Predictions of a model fitted to DFT for known or invented materials:

ML-r2SCAN+U, with HSE06's ε∞ gives VCrO2Cl2 (Pmm2) a static relative permittivity of 7.4. ML-r2SCAN predicts that TiAlScBeO6 (Pna21) has a static relative permittivity of 18.4. ML-r2SCAN and r2SCAN+rVV10 gives GaKH4P4O14 (P-1) a static relative permittivity of 5.64. ML-r2SCAN+U, with HSE06's ε∞ gives Be4CuO5 (P-4m2) a static relative permittivity of 8.3. ML-r2SCAN0 gives Ir2AlLa3F18 (R-3m) a static relative permittivity of 6.43. ML-HSEsol gives BiGa3P3H3 (Cmc21) a static relative permittivity of 12.3. ML-r2SCAN and PBEsol+U predicts that MnPr2MgS5 (I4/mcm) has a static relative permittivity of 19.6. ML-r2SCAN+U and HSE06 predicts that Cu3SnTa3O11 (R-3c) has a static relative permittivity of 54.2. ML-r2SCAN predicts that Bi2O2Te (C2/m) has a static relative permittivity of 68. ML-r2SCAN and r2SCAN+rVV10 predicts that PbBaSe2 (Pmc21) has a static relative permittivity of 27.1. ML-r2SCAN predicts that CaSiO3 (P-1) has a static relative permittivity of 7.8. ML-r2SCAN and HSE06 predicts that Mg2SnF8 (C2/m) has a static relative permittivity of 5.57. ML-r2SCAN predicts that YTa3(PO4)6 (R3) has a static relative permittivity of 9.8. ML-r2SCAN and r2SCAN+rVV10 gives Zn2VSc2Cs6Se8S2 (P-1) a static relative permittivity of 8.5. ML-r2SCAN and HSE06 gives RuCa6N5 (Cmcm) a static relative permittivity of 15.1. ML-r2SCAN and r2SCAN+rVV10 gives Ti2CdO5 (Cmcm) a static relative permittivity of 19.7. ML-r2SCAN gives Nb4Mn6Ba10Rb3O29 (R-3m) a static relative permittivity of 25.1. ML-r2SCAN gives TaPaGdAcO8 (P21/c) a static relative permittivity of 27.3. ML-r2SCAN predicts that BaTl3P3Pb3O15 (P-1) has a static relative permittivity of 20.5. ML-r2SCAN gives KBiF6 (Ia-3) a static relative permittivity of 5.14. ML-PBE0 predicts that BaBr2F4 (Fddd) has a static relative permittivity of 10.4. ML-HSEsol predicts that RbCuMgSe2 (Cmme) has a static relative permittivity of 8.2. ML-r2SCAN gives LiBiO2 (P4mm) a static relative permittivity of 24.3. ML-r2SCAN and r2SCAN+rVV10 gives GaCl3 (C2/m) a static relative permittivity of 5.24.